Crystal, Symmetry, Functional, Remark, Result
crystalline Zr on amorphous Al2O3 with 2 O/nm² between them, -, ML-r2SCAN, a learned potential made the glass, rigid work of separation 3.4 J/m2
orthorhombic GaIn3Ba4, Pmm2, ML-r2SCAN, -, predicted VBM–CBM gap 0.0 eV
Fd-3m Ge(111) on P63/mmc SrAgP(0001), -, ML-r2SCAN+rVV10 with HSE06 band edges, -, valence band offset of Ge with respect to SrAgP -0.1 eV
monoclinic LaO2H2Br, P21/m, ML-r2SCAN, -, me* 2.3 m_0
monoclinic C13H16V2Te2, Cc, ML-r2SCAN+rVV10, -, mh 12 m_0
tetragonal Fe4CaC3, P4/mmm, ML-r2SCAN, -, G-modulus 70 GPa
Fe(110) on HfO2(100) (polar orthorhombic hafnia structure), -, ML-r2SCAN+rVV10, this method failed a lab check, work of separation 1.9 J/m2
46.8Al2O3-36.7La2O3-16.5HfO2 glass (mol%), -, ML-r2SCAN+rVV10, a learned potential made the glass, mass per unit volume 5.2 g/cm3